- YTiCuTeO₈ (space group P-1, #2): ML-r2SCAN electron density of states mass 10 m_e
- Mo₂O₄(Br₂O₇) (space group Pnma, #62): ML-r2SCAN electron density of states mass 6 m_e
- Li3OCl (space group Pm-3m): ML-r2SCAN electron density of states mass 0.7 m_e
- BaTeH₆ (space group P2₁/c, #14): ML-r2SCAN electron density of states mass 1.3 m_e
- Cs₃HI₂ (space group P-3m1, #164): ML-r²SCAN+rVV10 electron density of states mass 0.8 m_e
- Li₃B₄O₆N (space group C2, #5): ML-r2SCAN electron density of states mass 0.9 m_e
- KCaY(PO₄)₂ (space group P1, #1): ML-r2SCAN electron density of states mass 0.6 m_e
- K₅NaAs₂ (space group P6₃/mmc, #194): ML-r²SCAN+rVV10 electron density of states mass 0.16 m_e
- NaBa₂ReN₄ (space group P2₁/m, #11): ML-r2SCAN electron density of states mass 1.0 m_e
- YPt₂TaO₈ (space group C2/m, #12): ML-r2SCAN electron density of states mass 2.1 m_e
- MgSr₄VO₈ (space group R3m, #160): ML-r²SCAN+U electron density of states mass 7 m_e
- KLi4I5 (space group Immm): ML-r²SCAN+rVV10 electron density of states mass 0.4 m_e
- Al2GeTe (space group Pmc21): ML-r²SCAN+rVV10 electron density of states mass 0.8 m_e
- MnTa₄O₁₂ (space group Cmm2, #35): ML-r²SCAN+U electron density of states mass 4 m_e
- RbNaRe2O8 (space group P-3m1): ML-r2SCAN electron density of states mass 10 m_e
- MoO2F2 (space group Fmm2): ML-r²SCAN+rVV10 electron density of states mass 3 m_e
- Tl₂S₃ (space group P6₁22, #178): ML-r2SCAN electron density of states mass 0.4 m_e
- K6Zr3Au2Se2O7 (space group C2/m): ML-r²SCAN+rVV10 electron density of states mass 1.3 m_e
- Ba3Pb2Cl10 (space group R-3m): ML-r²SCAN+rVV10 electron density of states mass 2.4 m_e
- FrKRhF6 (space group C2/m): ML-r2SCAN electron density of states mass 17 m_e
- O₁₄H₉ZnN₆S (space group Ama2, #40): ML-r²SCAN+rVV10 electron density of states mass 14 m_e
- PdSbF₆ (space group C2/m, #12): ML-r²SCAN+rVV10 electron density of states mass 5 m_e
- Fr₅InTe₄ (space group P-42m, #111): ML-r²SCAN+rVV10 electron density of states mass 0.3 m_e
- Tl₂SnBr₆ (space group Fm-3m, #225): ML-r²SCAN+rVV10 electron density of states mass 0.5 m_e